Estimated by a model fitted to DFT

At the ML-r2SCAN+rVV10 level, I4/mcm Ta2Ni(211) on Fm-3m PtSn2(110) shows a work of separation of 2.99 J/m².
At the ML-r2SCAN+rVV10 level, the NbTe$_{4}$(100) [P4/mcc]/NiSi$_{2}$(111) [Fm$\bar{3}$m] interface shows a work of separation of 0.62 J/m².
According to ML-r2SCAN+rVV10, Pm-3n Nb3Ge(100) on Im-3m K(100) has a work of separation of 1.1 J/m².
According to ML-r2SCAN+rVV10, Fm-3m Ca(111) on Pm-3m ZrRu(110) has a work of separation of 2.2 J/m².
At the ML-r2SCAN+rVV10 level, the CuMnAs(001) [P4/nmm]/Hf$_{5}$Te$_{4}$(110) [I4/m] interface shows a work of separation of 1.76 J/m².
According to ML-r2SCAN+rVV10, the YB$_{12}$(100) [Fm$\bar{3}$m]/Ta$_{3}$N$_{5}$(110) [Cmcm] interface (remark: this method failed a lab check: work of separation) has a work of separation of 2.19 J/m².
At the ML-r2SCAN+rVV10 level, the TiB$_{2}$(0001) [P6/mmm]/Tl$_{2}$O(0001) [R$\bar{3}$m] interface (remark: this method failed a lab check: work of separation) shows a work of separation of 1.76 J/m².
At the ML-r2SCAN+rVV10 level, the Rh(110) [Fm$\bar{3}$m]/Hf$_{2}$Si(211) [I4/mcm] interface shows a work of separation of 5.41 J/m².
According to ML-r2SCAN+rVV10, the Ca$_{2}$AsI(0001) [R$\bar{3}$m]/Al$_{4}$C$_{3}$(0001) [R$\bar{3}$m] interface has a work of separation of 0.22 J/m².
According to ML-r2SCAN+rVV10, the Bi(01$\bar{1}$2) [R$\bar{3}$m]/Ti$_{3}$Ge(110) [I$\bar{4}$] interface has a work of separation of 2 J/m².
According to ML-r2SCAN+rVV10, P63/mmc C(0001) on Fm-3m Ca(111) has a work of separation of 1.19 J/m².
At the ML-r2SCAN+rVV10 level, the La(100) [Fm$\bar{3}$m]/AlGaN$_{2}$(110) [Pmc2$_{1}$] [wurtzite (10-10)] interface (remark: this method failed a lab check: work of separation) shows a work of separation of 2.39 J/m².
At the ML-r2SCAN+rVV10 level, rutile-type SiO$_{2}$(110) with a Ta(110) overlayer (remark: this method failed a lab check: a work of adhesion's change between two substrates) shows a work of separation of 1.72 J/m².
According to ML-r2SCAN+rVV10, P63/mmc Er(10-10) on R-3m Ba2NF(01-12) (remark: this method failed a lab check: work of separation) has a work of separation of 1.08 J/m².
According to ML-r2SCAN+rVV10, P-62m NaO(10-10) on Fm-3m HoN(100) has a work of separation of 1.12 J/m².
At the ML-r2SCAN+rVV10 level, the MgAu(110) [Pm$\bar{3}$m]/SiO$_{2}$(10$\bar{1}$1) [P3$_{2}$21] interface (remark: this method failed a lab check: work of separation) shows a work of separation of 2.18 J/m².
At the ML-r2SCAN+rVV10 level, the Zr$_{2}$Ni(211) [I4/mcm]/Pr$_{2}$O$_{2}$S(0001) [P$\bar{3}$m1] interface (remark: this method failed a lab check: work of separation) shows a work of separation of 1.85 J/m².
According to ML-r2SCAN+rVV10, Ti-terminated TiB$_{2}$(0001) with a Nb(110) overlayer (remark: this method has passed no lab check, and failed one on pairs that react) has a work of separation of 4.91 J/m².
According to ML-r2SCAN+rVV10, the Co(100) [Fm$\bar{3}$m]/CaPtO$_{3}$(110) [Cmcm] interface (remark: this method failed a lab check: work of separation) has a work of separation of 3.64 J/m².
According to ML-r2SCAN+rVV10, the MoO$_{2}$(100) [P4$_{2}$/mnm]/TaN(10$\bar{1}$0) [P$\bar{6}$m2] interface has a work of separation of 1.43 J/m².
At the ML-r2SCAN+rVV10 level, Im-3m Li(110) on R-3m B(11-20) (remark: this method failed a lab check: work of separation) shows a work of separation of 3.32 J/m².
At the ML-r2SCAN+rVV10 level, the LiI(110) [Fm$\bar{3}$m]/BaHBr(001) [P4/nmm] interface shows a work of separation of 0.23 J/m².
According to ML-r2SCAN+rVV10, the TbZn(110) [Pm$\bar{3}$m]/SrZrN$_{2}$(10$\bar{1}$4) [R$\bar{3}$m] interface (remark: this method failed a lab check: work of separation) has a work of separation of 1.6 J/m².
According to ML-r2SCAN+rVV10, the ZrSiS(001) [P4/nmm]/LaGaO$_{3}$(100) [Pnma] interface (remark: this method failed a lab check: work of separation) has a work of separation of 0.6 J/m².
At the ML-r2SCAN+rVV10 level, the Pt$_{3}$Si(11$\bar{1}$) [C2/m]/LaGaO$_{3}$(110) [Pnma] interface (remark: this method failed a lab check: work of separation) shows a work of separation of 1.47 J/m².
According to ML-r2SCAN+rVV10, the BaTiO$_{3}$(100) [Amm2]/ZnAl$_{2}$O$_{4}$(100) [Fd$\bar{3}$m] interface has a work of separation of 2.4 J/m².
At the ML-r2SCAN+rVV10 level, the SnF$_{3}$(100) [Fm$\bar{3}$m]/BiOI(001) [P4/nmm] interface shows a work of separation of 0.18 J/m².
At the ML-r2SCAN+rVV10 level, the Cr$_{3}$C(010) [Pnma]/CoPt(001) [P4/mmm] interface shows a work of separation of 5.84 J/m².
At the ML-r2SCAN+rVV10 level, Fm-3m NbN(100) on I-4 BPO4(100) (remark: this method failed a lab check: work of separation) shows a work of separation of 0.71 J/m².
At the ML-r2SCAN+rVV10 level, Pnma Cr3C2(001) on Cmcm TiSi2(010) shows a work of separation of 4.47 J/m².
According to ML-r2SCAN+rVV10, the AlTi$_{4}$N$_{3}$(0001) [P6$_{3}$/mmc]/PrB$_{6}$(111) [Pm$\bar{3}$m] interface has a work of separation of 4.05 J/m².
At the ML-r2SCAN+rVV10 level, the YSi$_{2}$(001) [I4$_{1}$/amd]/AgLaOS(001) [P4/nmm] interface (remark: this method failed a lab check: work of separation) shows a work of separation of 1.98 J/m².